Properties predicted by machine learning (not simulated directly):

ML-r2SCAN+rVV10 predicts that a dilute Sr solute in Bi (bismuth) [No. 166] has an impurity solution energy relative to its pure element of -1.23 eV.